Machine-learning estimates, not calculations

Crystal & Method & Remark & Interfacial work of separation [J/m^2] \\
\hline
AlSb(110)/CdZnTe$_{2}$(100) [zincblende (110)] stack & ML-predicted r2SCAN+rVV10 & - & 1.1 \\
VC(110)/Sb(0001) interface & ML-predicted r2SCAN+rVV10 & this method has passed no lab check, and failed one on pairs that react & 1.5 \\
Ta$_{3}$Al$_{2}$C(110)/LiZnN(110) stack & ML-predicted r2SCAN+rVV10 & this method failed a lab check: work of separation & 2.9 \\
Cu(100)/HfH$_{2}$(101) stack & ML-predicted r2SCAN+rVV10 & - & 2.6 \\
P63/mmc Pm(0001) on P-3m1 PtTe2(0001) & ML-predicted r2SCAN+rVV10 & - & 2 \\
BaMoO$_{3}$(110)/Cu$_{2}$S(101) stack & ML-predicted r2SCAN+rVV10 & this method failed a lab check: work of separation & 1.1 \\
Imm2 Cu2GeTe3(121) on P6/mmm SrAg5(10-10) & ML-predicted r2SCAN+rVV10 & - & 1.6 \\
Ti$_{3}$AlC(111)/CaSe(100) stack & ML-predicted r2SCAN+rVV10 & this method failed a lab check: work of separation & 1.1 \\